monoclinic LiTl₅Ag₄S₁₀ (space group Pc) by ML-r2SCAN+rVV10 -> enthalpy of formation -0.30 eV atom⁻¹
MnNpF6 (space group Fm-3m) by ML-HSE06 -> estimated electronic band gap 3.64 eV
orthorhombic KSrAs (space group Pnma) by ML-r2SCAN+rVV10 -> shear modulus 13.1 GPa
FeCoCu2 (space group I-4m2) by ML-r2SCAN -> shear modulus 67 GPa
InAsSb (Sb fraction 0.125)/InAlSb (In fraction 0.125) heterojunction on a (001) In₀.₅Al₀.₅As substrate by ML-HSE06 + spin-orbit coupling (remark: this method failed a lab check) -> valence band step from In₀.₁₂₅Al₀.₈₇₅Sb to InAs₀.₈₇₅Sb₀.₁₂₅ -0.23 eV
tetragonal Zr₅Si₂Te (1 0 1) surface (space group I4/mcm) by ML-r2SCAN -> work function 3.42 eV
hexagonal Dy₃Ru₄Al₁₂ (space group P6₃/mmc) by ML-r2SCAN -> shear modulus 81 GPa
InP/In₀.₈₇₅Ga₀.₁₂₅As₀.₃₁₂₅P₀.₆₈₇₅ heterojunction on a (001) In₀.₈₁₂₅Ga₀.₁₈₇₅P substrate by ML-HSE06 + spin-orbit coupling (remark: this method failed a lab check) -> conduction band step from InP to In₀.₈₇₅Ga₀.₁₂₅As₀.₃₁₂₅P₀.₆₈₇₅ -0.12 eV
a-Hf₀.₆Ho₀.₄O₁.₈ on monolayer WSe₂ by ML-r2SCAN with hybrid band edges (remark: a learned potential made the glass; this method failed a lab check; 4f levels left out) -> conduction band step from WSe₂ to Hf₀.₆Ho₀.₄O₁.₈ 2.14 eV
crystalline TiVC₂ on top of a-ZrO₂, with 2 O/nm² at the interface by ML-r2SCAN (remark: a learned potential made the glass; this method failed a lab check) -> effective gate work function φm,eff 4.07 eV
hexagonal RhInO₃ (101̄0) surface (space group P6₃cm), from the bulk band edges by ML-r2SCAN -> ionisation energy 5.10 eV
trigonal BaMgO₂ (space group P3₁21) by ML-r2SCAN+rVV10 -> bulk modulus B 91 GPa
glassy YSiON (24.4 at.% Y, 15 at.% Si, 48.5 at.% O and 12.1 at.% N) by an ML model of a learned potential -> specific mass 4.38 g/cm3
cubic In₂O₃ (space group Ia3̄), zirconium atom occupying an indium lattice site by ML-HSE06 (remark: further charges may be stable) -> (+/0) level relative to the valence band maximum 2.57 eV
tetragonal Co₆Ir₁₀Os₃Rh (space group I4mm) by ML-PBEsol -> room-temperature resistivity 22.3 micro-ohm cm
glassy silicon phosphorus boron oxide (Si₀.₇₄P₀.₁₃B₀.₁₃O₂) by ML-r2SCAN with HSE06's shift (remark: a learned potential made the glass; this method failed a lab check) -> estimated optical band gap Eg from the Tauc plot 8.01 eV